ML estimates for possibly hypothetical materials

[ML-HSE06, on the structure from r²SCAN+U] Li9Al5Cr14O28 [P21/c, #14]: high-frequency dielectric constant = 4.43
[ML-r²SCAN and r²SCAN+rVV10] Ag2InGaSe4 [I-4]: high-frequency dielectric constant = 8.0
[ML-HSE06] quadruple perovskite Cu3CaTi4O12: high-frequency dielectric constant = 5.83
[ML-HSE06] Zn3Ta4O13 [P-1]: high-frequency dielectric constant = 4.22
[ML-HSE06] KSn2VF8 [P-1]: high-frequency dielectric constant = 2.68
[ML-r2SCAN] Zr5Ti7O24 [Pc, #7]: high-frequency dielectric constant = 5.63
[ML-HSE06] LaNdRhIrO6 [Cm, #8]: high-frequency dielectric constant = 6.68
[ML-r²SCAN+U and HSE06] Y3CO6 [R-3]: high-frequency dielectric constant = 3.48
[ML-r2SCAN] SrCaDy4O8 [Pmc21, #26]: electronic part of the relative permittivity at the r²SCAN level = 3.93
[ML-HSE06] CsLiCN2 [P4/nmm, #129]: high-frequency dielectric constant = 2.96
[ML-r²SCAN and r²SCAN+rVV10] CaSiAsP [I212121, #24]: high-frequency dielectric constant = 8.9
[ML-r2SCAN] Na2PdSe2 [Cmc21]: electronic part of the relative permittivity at the r²SCAN level = 7.28
[ML-HSE06] PaMo3O10 [P6mm, #183]: high-frequency dielectric constant = 5.52
[ML-r2SCAN] LuAlO3 [Cmmm, #65]: high-frequency dielectric constant = 3.77
[ML-HSE06, on the structure from r²SCAN+U] Ba10V15Se16O24 [P2/c, #13]: high-frequency dielectric constant = 5.18
[ML-HSE06] CoSeS4·5H2O [P-1, #2]: high-frequency dielectric constant = 3.29